Surrogate-model predictions

crystal; symmetry; case; theory; result
HfZrO4; Pc; Na at an interstitial site directly beside Al on the Zr sublattice, an ordered alloy; estimated HSE06; binding energy (positive if they attract) (Al_Zr(-1) + Na_i(+1) → Al_Zr–Na_i(0)) 0.85 eV
polar orthorhombic HfO2; -; first-neighbour pair formed by the Ti_Hf substitutional defect and an interstitial Be atom; surrogate HSE06; complex binding energy for total charge +2 0.44 eV